crystal & symmetry & method & remark & ω_max(Γ) [1/cm] \\
\hline
BaLaMg2Rh & P4/mmm & ML-DFT-r2SCAN & without LO-TO splitting & 252 \\
CsLiO & Pnma & ML-DFT-r2SCAN & without LO-TO splitting & 679 \\